ML estimates for real and hypothetical materials (not simulated directly).

1. Co2PdSn4 (space group R-3m): ML-DFT-r2SCAN imaginary part of the dielectric constant due to interband transitions at 0.75 eV 35.0
2. Y3Rh2Si4 (space group P-6): ML-DFT-r2SCAN average sound speed v_avg 3.63 km s⁻¹